Surrogate-model predictions

estimated HSE06 gives interstitial Li in the first coordination shell of one Ti atom in place of a host Ga atom in β-Ga2O3 (remark: shallow levels aren't counted) a transition level above valence band (+2/+1) of 3.11 eV. surrogate HSE06 predicts that P at an O site next to an Y atom occupying an Al site in α-Al2O3 [R-3c] has a neutral-state association energy of 0.22 eV.